Estimated by a model fitted to DFT

According to ML-estimated HSE06, a manganese atom occupying a gallium site beside chlorine at an oxygen site in β-Ga2O3 has a binding energy (positive if they attract) (Cl_O(+1) + Mn_Ga(0) → Cl_O–Mn_Ga(+1)) of 0.13 eV.